Properties predicted by machine learning for real and hypothetical materials (not simulated directly):

[ML-r2SCAN] non-crystalline Te0.89Mg0.11O1.89 (remark: a learned potential made the glass): static dielectric constant = 21.4
[ML-r2SCAN+rVV10 with HSE06 band edges] film of NiSi2(110) on SrBi2Ta2O9(100) (remark: this method failed a lab check): n-type Schottky barrier = 0.60 eV
[ML-r2SCAN] SnRh2Al intermetallic (P4/mmm): estimated E_gap = 0.00 eV
[ML-r2SCAN] amorphous SiO2/HfO2 with a mixed-oxide dipole layer (50% Ag, 50% Zr, 3.6×10¹⁴ cations/cm²) (remark: a learned potential made the glass; this method failed a lab check; the HfO2 is largely crystalline): shift in threshold voltage = -0.677 V
[ML-HSE06+SOC] In0.6875Ga0.3125As0.1875P0.8125–Hg0.1875Zn0.5625Cd0.25S0.4375Se0.4375Te0.125 heterointerface, pseudomorphic on GaAs(110) (remark: this method failed a lab check): valence band offset of the first layer with respect to the second layer = 0.35 eV
[ML-r2SCAN+rVV10] Ga4Te3Se (P2/c): G = 15.9 GPa
[an ML model of the study of adsorption in HSE06 (starting from r2SCAN's structures)] Ag2TiIn intermetallic (Fm-3m), (110) face: energy of hydrogen adsorption with the Heyd–Scuseria–Ernzerhof (HSE06) functional = -0.56 eV
[ML-r2SCAN] crystalline TaAlN2 deposited on amorphous Al2O3, interfacial oxygen 4.5 nm⁻² (remark: a learned potential made the glass; this method failed a lab check): Φm,eff = 4.25 eV
[ML-HSE06+SOC] Ge–Si0.28125Ge0.71875 heterointerface, pseudomorphic on GaAs(110) (remark: this method failed a lab check): valence band offset of the first layer with respect to the second layer = 0.19 eV
[ML-r2SCAN+rVV10] LiPd(0001) on top of trigonal Pr2O3(0001) (remark: this method failed a lab check): work of separation = 1.27 J/m²
[ML-r2SCAN] V5Si3B (P63/mmc): G = 148 GPa
[ML-r2SCAN+rVV10] HgZnCaSe3 (mercury zinc calcium selenide) (C2221), (310) face: valence band maximum below the vacuum level = 5.69 eV
[ML-r2SCAN] MgNb on amorphous HfSiO4 (remark: a learned potential made the glass; this method failed a lab check): Φm,eff = 3.70 eV
[ML-r2SCAN, from the Fermi surface] NbGe3 (niobium germanide) (Cmcm): directionally averaged Drude plasma energy = 3.39 eV
[ML-r2SCAN] Ti2Al3 intermetallic (P-3m1), Al–Ti antisite pair, charge: 0: antisite pair formation energy (nearby sites) = 1.21 eV
[ML-r2SCAN+rVV10 on a learned potential's paths] Hg3NbCaLi3Te8 (Pmc21), Te interstitial migration, path: the easiest: migration barrier = 0.33 eV